* B1 MgO(100)/cubic KCl(100) junction: ML-r²SCAN+rVV10 (remark: this method failed a lab check) work of separation W_sep 0.26 J/m2